# Neural-network predictions for possibly hypothetical materials (not calculations)

ML-r²SCAN+rVV10 run on tetragonal Rb₂HfCl₂F₄ (I4/mmm) finished: mh* = 3.6 m_e
ML-DFT-r2SCAN run on MgAl4HfN6 (Cm) finished: mh* = 2.20 m_e